Machine-learning estimates, not calculations

Tl(0001) on CaCO3(10−14) by estimated r²SCAN+rVV10 (remark: this method failed a lab check: a work of adhesion's change between two substrates) -> work of separation 0.4 J m-2
monoclinic LuNbO4(110) grown on hexagonal BeO(11-20) by estimated r²SCAN+rVV10 -> work of separation 1.07 J m-2
cubic Cu3Au(111) grown on cubic Li2Te(111) by estimated r²SCAN+rVV10 (remark: this method failed a lab check: work of separation) -> work of separation 0.77 J m-2
cubic LaRh2(111) grown on hexagonal MoC(10-10) by estimated r²SCAN+rVV10 -> work of separation 3.47 J m-2
CuZn(110) on Bi2O3(010) by estimated r²SCAN+rVV10 (remark: this method failed a lab check: a work of adhesion's change between two substrates) -> work of separation 0.63 J m-2
tetragonal TiAl(001) grown on rhombohedral Sr2NI(10-11) by estimated r²SCAN+rVV10 (remark: this method failed a lab check: work of separation) -> work of separation 0.85 J m-2
CoAl(110) on B-terminated Ta2B(001) by estimated r²SCAN+rVV10 (remark: this method has passed no lab check, and failed one on pairs that react) -> work of separation 4.2 J m-2
cubic Rb2PbCl6(111) grown on hexagonal MoTe2(0001) by estimated r²SCAN+rVV10 -> work of separation 0.29 J m-2
P-3m1 TiTe2(0001) on P-3m1 CaI2(0001) by estimated r²SCAN+rVV10 (remark: this method failed a lab check: work of separation) -> work of separation 0.17 J m-2
Pbcn V2C(010) on I4/mcm Hf2Ge(211) by estimated r²SCAN+rVV10 -> work of separation 4.23 J m-2
cubic NbN(100) grown on cubic Mo3Al2C(100) by estimated r²SCAN+rVV10 -> work of separation 3.68 J m-2
Tl(0001) on Nb2O5(111) by estimated r²SCAN+rVV10 (remark: this method failed a lab check: a work of adhesion's change between two substrates) -> work of separation 0.51 J m-2